Estimates for ideal, clean interfaces

Within surrogate r2SCAN+rVV10, Cmcm NiB(010) on P4/mmm TaRu(101) is found to have an interfacial work of separation of 4.27 J m-2. Ru5Si3 (010) (Pbam) on NiGe (001) (Pnma) was studied in surrogate r2SCAN+rVV10, where its interfacial work of separation equals 3.06 J m-2. Within surrogate r2SCAN+rVV10, Fm-3m Co2MnGa(110) on Pm-3m ThRh3(110) is found to have an interfacial work of separation of 4.48 J m-2. Ir3Si (001) (I4/mcm) on YZn (100) (Pm-3m) was studied in surrogate r2SCAN+rVV10, where its interfacial work of separation equals 4.84 J m-2. PrMg2 (100) (Fd-3m) on TiAl (001) (P4/mmm) was studied in surrogate r2SCAN+rVV10, where its interfacial work of separation equals 2.78 J m-2. Im-3m Ta(100) on I-42d MgSiAs2(001) was studied in surrogate r2SCAN+rVV10 (remark: this method failed a lab check: work of separation), where its interfacial work of separation equals 3.26 J m-2. Within surrogate r2SCAN+rVV10, HfGe2 (001) (Cmcm) on NaI (100) (Fm-3m) (remark: this method failed a lab check: work of separation) is found to have an interfacial work of separation of 0.37 J m-2. Within surrogate r2SCAN+rVV10, V2AlC (0001) (P6_3/mmc) on MgTiO3 (0001) (R-3) (remark: this method failed a lab check: work of separation) is found to have an interfacial work of separation of 3.06 J m-2. P42/nmc HfO2(001) on P21/c Sr2B2O5(001) was studied in surrogate r2SCAN+rVV10, where its interfacial work of separation equals 1.04 J m-2. Within surrogate r2SCAN+rVV10, TiSe (10-10) (P6_3/mmc) on YbSi2 (11-21) (P6/mmm) is found to have an interfacial work of separation of 1.22 J m-2. Within surrogate r2SCAN+rVV10, P63/mmc MoSe2(0001) on F-43m BeS(111)B is found to have an interfacial work of separation of 0.46 J m-2. Within surrogate r2SCAN+rVV10, AlNbO4 (110) (C2/m) on CuCl (110) (F-43m) is found to have an interfacial work of separation of 0.55 J m-2. Within surrogate r2SCAN+rVV10, Rh (100) (Fm-3m) on HfTe5 (021) (Cmcm) is found to have an interfacial work of separation of 2.3 J m-2. Within surrogate r2SCAN+rVV10, Cmcm HfSi2(001) on Fm-3m Ag(100) is found to have an interfacial work of separation of 2.01 J m-2. Within surrogate r2SCAN+rVV10, TaNi2 (001) (I4/mmm) on YPtSb (100) (F-43m) (remark: this method failed a lab check: work of separation) is found to have an interfacial work of separation of 2.67 J m-2. Pt2Ge (11-21) (P-62m) on MoSe2 (0001) (P6_3/mmc) was studied in surrogate r2SCAN+rVV10 (remark: this method failed a lab check: work of separation), where its interfacial work of separation equals 0.64 J m-2.